At the ML-r2SCAN with HSE06's shift level, glassy Ge₂₄Te₅₂S₂₄ (at.%) (remark: a learned potential made the glass; this method failed a lab check) shows a predicted Tauc gap of 0.80 eV.

At the ML-r2SCAN with HSE06's shift level, glassy (Ta₂O₅)₀.₄(Y₂O₃)₀.₂₆₇(ZrO₂)₀.₃₃₃ (remark: a learned potential made the glass; this method failed a lab check) shows a predicted Tauc gap of 4.90 eV.

At the ML-r2SCAN with HSE06's shift level, glassy (HfO₂)₀.₅₅₈(SiO₂)₀.₂₇₄(ZrO₂)₀.₁₁₆(Al₂O₃)₀.₀₅₃ (remark: a learned potential made the glass; this method failed a lab check) shows a predicted Tauc gap of 5.62 eV.

At the ML-r2SCAN with HSE06's shift level, glassy As₂Se₇₆S₂₂ (at.%) (remark: a learned potential made the glass; this method failed a lab check) shows a predicted Tauc gap of 1.61 eV.

According to ML-r2SCAN with HSE06's shift, glassy (Ga₂O₃)₀.₄₁(Y₂O₃)₀.₃₈(B₂O₃)₀.₂₁ (remark: a learned potential made the glass; this method failed a lab check) has a predicted Tauc gap of 4.86 eV.

At the ML-r2SCAN with HSE06's shift level, glassy Ge₆₀Sb₁₂Te₁₂S₁₆ (at.%) (remark: a learned potential made the glass; this method failed a lab check) shows a predicted Tauc gap of 0.35 eV.

At the ML-r2SCAN with HSE06's shift level, glassy (HfO₂)₀.₇₄₇(Al₂O₃)₀.₁₀₃(ZrO₂)₀.₁₀₃(La₂O₃)₀.₀₄₆ (remark: a learned potential made the glass; this method failed a lab check) shows a predicted Tauc gap of 5.50 eV.

At the ML-r2SCAN with HSE06's shift level, glassy (Ta₂O₅)₀.₆₅₈(B₂O₃)₀.₁₄₄(SiO₂)₀.₁₉₈ (remark: a learned potential made the glass; this method failed a lab check) shows a predicted Tauc gap of 4.81 eV.

At the ML-r2SCAN with HSE06's shift level, glassy (HfO₂)₀.₆₉₃(Nb₂O₅)₀.₂₃₅(Ta₂O₅)₀.₀₇₂ (remark: a learned potential made the glass; this method failed a lab check) shows a predicted Tauc gap of 4.35 eV.

According to ML-r2SCAN with HSE06's shift, amorphous Sn48Zn20In17Hf15 oxide (remark: a learned potential made the glass; this method failed a lab check) has a predicted Tauc gap of 2.66 eV.

According to ML-r2SCAN with HSE06's shift, glassy Ge₂₂P₅Te₇₃ (at.%) (remark: a learned potential made the glass; this method failed a lab check) has a predicted Tauc gap of 0.57 eV.

According to ML-r2SCAN with HSE06's shift, glassy (B₂O₃)₀.₄₈₁(CaO)₀.₂₀₇(SiO₂)₀.₂₀₇(SrO)₀.₁₀₄ (remark: a learned potential made the glass; this method failed a lab check) has a predicted Tauc gap of 7.06 eV.

According to ML-r2SCAN with HSE06's shift, amorphous Si83Cu17 oxide (remark: a learned potential made the glass; this method failed a lab check) has a predicted Tauc gap of 5.00 eV.

At the ML-r2SCAN with HSE06's shift level, glassy (Ta₂O₅)₀.₇₄(Sc₂O₃)₀.₂₆ (remark: a learned potential made the glass; this method failed a lab check) shows a predicted Tauc gap of 4.76 eV.

At the ML-r2SCAN with HSE06's shift level, amorphous Ge26As13Se53Te8 (remark: a learned potential made the glass; this method failed a lab check) shows a predicted Tauc gap of 1.32 eV.

According to ML-r2SCAN with HSE06's shift, glassy Ge₈As₁₆Te₄₆S₃₀ (at.%) (remark: a learned potential made the glass; this method failed a lab check) has a predicted Tauc gap of 0.89 eV.